ML estimates for real and hypothetical materials (not first-principles results).

* orthorhombic strontium arsenide Sr3As4 (Fdd2, No. 43): ML-r2SCAN and r2SCAN+rVV10 electronic part of the relative permittivity (εel) 9.6
* CaLu2O4 (Pnma): ML-r2SCAN electronic part of the relative permittivity (εel) 3.98
* BaCa3V2O8(OH)2 (C2/m): ML-HSE06 electronic part of the relative permittivity (εel) 3.26
* monoclinic arsenic (As) (P21, No. 4): ML-HSE06 electronic part of the relative permittivity (εel) 10.6
* triclinic Bi3PO7 (P-1, No. 2): ML-r2SCAN electronic dielectric permittivity εel (r2SCAN meta-GGA) 4.77
* monoclinic Li4ZnSO6 (C2, No. 5): ML-r2SCAN electronic dielectric permittivity εel (r2SCAN meta-GGA) 3.08
* ZnCaS2 (Cm): ML-HSE06 electronic part of the relative permittivity (εel) 4.65
* rhombohedral ordered Zn0.2Mg0.8Te (R3m, No. 160): ML-r2SCAN electronic part of the relative permittivity (εel) 5.48